Estimates for ideal, clean interfaces

NbRu(110) (P4/mmm) on Mo$_3$Si(111) (Pm-3n)
functional: estimated r2SCAN+rVV10
work of separation W$_{sep}$: 4.9 J/m^2

Pnma Cr3C2(101) on P63/mmc Ti2GaC(0001)
functional: estimated r2SCAN+rVV10
work of separation W$_{sep}$: 5.36 J/m^2